Values estimated by a neural network for possibly hypothetical materials:

Calculations on MgTe$_{2}$O$_{5}$(001) contacted by MoSi$_{2}$(110) with ML-r²SCAN+rVV10 with HSE06 band edges (remark: this method failed a lab check) yield an n-type Schottky barrier of 1.88 eV.
Calculations on the (21$\bar{3}$1) facet of SrCo$_{3}$Pt$_{2}$ intermetallic (space group P6/mmm, No. 191) with ML-r²SCAN yield an electron work function of 3.63 eV.
With an ML model of a dielectric-dependent hybrid+SOC, we obtain for the junction between β-Al$_{0.5}$In$_{0.25}$Ga$_{1.25}$O$_{3}$ and β-AlIn$_{0.5}$Ga$_{0.5}$O$_{3}$ (substrate: β-Al$_{0.75}$Ga$_{1.25}$O$_{3}$(010)) (remark: this method failed a lab check) a ΔE$_{v}$ (β-Al$_{0.5}$In$_{0.25}$Ga$_{1.25}$O$_{3}$ relative to β-AlIn$_{0.5}$Ga$_{0.5}$O$_{3}$) of 0.13 eV.
Calculations on a-Si-Ba-B-O-N (cation ratio Si:Ba:B = 53:38:9, N/(N+O) = 0.55) with ML-r²SCAN+rVV10 (remark: a learned potential made the glass) yield a density of 4.04 g/cm³.
With ML-r²SCAN, we obtain for ScAl3 on Si(110), with segregated Ba a specific interfacial energy of 0.78 J/m^2.
Calculations on the (010) facet of RuSi$_{31}$ (ruthenium silicide) (space group Cm, No. 8) with ML-r²SCAN yield an ionization potential of 4.97 eV.
Calculations on the Bi$_{3}$Cr/SiO$_{2}$ interface with ML-r²SCAN (remark: a learned potential made the glass; this method failed a lab check) yield an effective work function of 4.08 eV.
With ML-r²SCAN+rVV10, we obtain for ZnCd3P5H6N3Cl4 (space group P-1) a hole effective mass of 2.20 m_e.